Output of a DFT surrogate for possibly hypothetical materials.

Calculations on the junction between Ge and AlxGa1−xAs (x = 0.375) grown on Si(001) with ML-HSE06 with spin–orbit coupling (remark: this method failed a lab check) yield a conduction band offset of Al0.375Ga0.625As with respect to Ge of 0.1 eV.